Estimated by a model fitted to DFT

P-31m Ta2N(0001) on P63/mmc Nb2AlC(0001) was studied in ML-r2SCAN+rVV10, where its work of separation equals 6 J/m².
BaNbO₃(100) on a monoclinic Al₂O₃(100) substrate was studied in ML-r2SCAN+rVV10 (remark: this method failed a lab check: work of separation), where its work of separation equals 1.9 J/m².
Within ML-r2SCAN+rVV10, a CuPd(110)/polar orthorhombic hafnia-type HfO₂(110) stack (remark: this method failed a lab check: a work of adhesion's change between two substrates) is found to have a work of separation of 1.6 J/m².
Within ML-r2SCAN+rVV10, Fe₂B(101) on a Ru₂Si(001) substrate is found to have a work of separation of 4.3 J/m².
Pm-3n W(111) on P21/c Co2Al9(101) was studied in ML-r2SCAN+rVV10, where its work of separation equals 4.9 J/m².
Pm-3m Sr3SnO(110) on Cmcm ZrSi2(001) was studied in ML-r2SCAN+rVV10, where its work of separation equals 1 J/m².
Within ML-r2SCAN+rVV10, MgH₂(100) on a Sr₄P₂O(101) substrate is found to have a work of separation of 0.8 J/m².
Os(0001) on a CaF₂(111) substrate was studied in ML-r2SCAN+rVV10 (remark: this method failed a lab check: work of separation), where its work of separation equals 0.6 J/m².
Within ML-r2SCAN+rVV10, Ti₃Ge(101) on a FePt(100) substrate is found to have a work of separation of 4.8 J/m².
Within ML-r2SCAN+rVV10, Co₂FeAl(100) on a ThTe(110) substrate is found to have a work of separation of 3.3 J/m².
Within ML-r2SCAN+rVV10, Pm-3m BaMoO3(111) on Imm2 Cu2SnTe3(121) is found to have a work of separation of 1.9 J/m².
Ti(0001) on a K₂SiF₆(110) substrate was studied in ML-r2SCAN+rVV10 (remark: this method failed a lab check: work of separation), where its work of separation equals 0.5 J/m².
P-6m2 WN(0001) on Fm-3m Ni(111) was studied in ML-r2SCAN+rVV10, where its work of separation equals 5.5 J/m².
Pd₄Se(100) on a BiFeO₃(112̄0) substrate was studied in ML-r2SCAN+rVV10 (remark: this method failed a lab check: work of separation), where its work of separation equals 1.7 J/m².
Within ML-r2SCAN+rVV10, NbIr(100) on a CaO₂H₂(0001) substrate (remark: this method failed a lab check: work of separation) is found to have a work of separation of 1.4 J/m².
Within ML-r2SCAN+rVV10, a Co(0001)/Sn-terminated CaSnO₃(010) stack (remark: this method failed a lab check: a work of adhesion's change between two substrates) is found to have a work of separation of 2 J/m².
LiF(100) on a GeS(100) substrate was studied in ML-r2SCAN+rVV10, where its work of separation equals 0.3 J/m².
Within ML-r2SCAN+rVV10, Ta₂GaC(0001) on an YMg(100) substrate is found to have a work of separation of 3.1 J/m².
TiRe(100) on a Cu₂CdGeTe₄(001) substrate was studied in ML-r2SCAN+rVV10 (remark: this method failed a lab check: work of separation), where its work of separation equals 2.8 J/m².
a CuAu(101)/NbC(110) stack was studied in ML-r2SCAN+rVV10 (remark: this method has passed no lab check, and failed one on pairs that react), where its work of separation equals 3.3 J/m².
Within ML-r2SCAN+rVV10, SrHg(110) on a CuBr(110) substrate (remark: this method failed a lab check: work of separation) is found to have a work of separation of 1.3 J/m².
Within ML-r2SCAN+rVV10, Fm-3m Th(110) on P4mm BaTiO3(110) (remark: this method failed a lab check: work of separation) is found to have a work of separation of 2.2 J/m².
ZrTe₃(101̄) on a CdTe(110) substrate was studied in ML-r2SCAN+rVV10 (remark: this method failed a lab check: work of separation), where its work of separation equals 0.3 J/m².
a Pt₃Sn(111)/Nb₂C(0001) stack was studied in ML-r2SCAN+rVV10 (remark: this method has passed no lab check, and failed one on pairs that react), where its work of separation equals 4.8 J/m².